formula, symmetry, functional, "highest e_31,f under substrate clamping [C m⁻²]"
Mg3Al3NiP2O15, Pm, ML-r²SCAN+U and HSE06, 0.82
Cs3SmP2S8, P21, ML-r²SCAN+rVV10 and r²SCAN, 0.067